Surrogate-model predictions

cubic YRh2(110) deposited on tetragonal HfO2(001) by ML-predicted r2SCAN+rVV10 (remark: this method failed a lab check: work of separation) → work of separation (WoS) 1.99 J m⁻²
orthorhombic HfSi2(001) deposited on tetragonal W2B(101) by ML-predicted r2SCAN+rVV10 → work of separation (WoS) 4.27 J m⁻²
hexagonal WC(10-10) deposited on orthorhombic VB(001) by ML-predicted r2SCAN+rVV10 → work of separation (WoS) 5.22 J m⁻²
hexagonal Ti2AlC(0001) deposited on cubic Pt(111) by ML-predicted r2SCAN+rVV10 → work of separation (WoS) 6.19 J m⁻²
monoclinic Pd5B2(100) deposited on cubic CuAu3(111) by ML-predicted r2SCAN+rVV10 → work of separation (WoS) 2.89 J m⁻²
Fd-3m ZnCr2O4(100) on Cmme Pb2OClF(010) by ML-predicted r2SCAN+rVV10 → work of separation (WoS) 1.04 J m⁻²
cubic Cu(111) deposited on cubic ThRh3(111) by ML-predicted r2SCAN+rVV10 → work of separation (WoS) 3.33 J m⁻²
Fm-3m DyH2(111) on Fm-3m Co(110) by ML-predicted r2SCAN+rVV10 → work of separation (WoS) 2.52 J m⁻²